# Output of a DFT surrogate for known or invented materials (not calculations)

According to ML-r2SCAN, Y2Rh4Cu2S in #139 has a single-crystal elastic constant C11 of 225 GPa.
According to ML-r2SCAN, Er3Au3Pt8 in Immm has a single-crystal elastic constant C11 of 242 GPa.
At the ML-r2SCAN level, Pd2InSn2 in #59 shows a single-crystal elastic constant C11 of 149 GPa.
At the ML-r2SCAN level, YbV4Al8 in #139 shows a single-crystal elastic constant C11 of 229 GPa.